Values estimated by a neural network for possibly hypothetical materials.

| Crystal | Method | Remark | Effective work function [eV] |
|---|---|---|---|
| Cd3Si on amorphous SiO2 | ML-r²SCAN | a learned potential made the glass; this method failed a lab check | 3.93 |
| a-HfSiO4 covered by largely disordered Ni3Zr, interfacial oxygen 2 nm⁻² | ML-r²SCAN | a learned potential made the glass; this method failed a lab check | 4.24 |
| crystalline TaOsN2 on amorphous HfSiO4 | ML-r²SCAN | a learned potential made the glass; this method failed a lab check | 5.02 |
| PdAl on amorphous Al2O3 | ML-r²SCAN | a learned potential made the glass; this method failed a lab check | 4.17 |
| a-HfO2 covered by AlSn | ML-r²SCAN | a learned potential made the glass; this method failed a lab check | 3.61 |
| a-HfO2 covered by Ni3Cu | ML-r²SCAN | a learned potential made the glass; this method failed a lab check | 4.24 |
| a-ZrO2 covered by largely disordered ScMg, interfacial oxygen 4.5 nm⁻² | ML-r²SCAN | a learned potential made the glass; this method failed a lab check | 3.42 |
| a-HfO2 covered by largely disordered ScV, interfacial oxygen 4.5 nm⁻² | ML-r²SCAN | a learned potential made the glass; this method failed a lab check | 3.41 |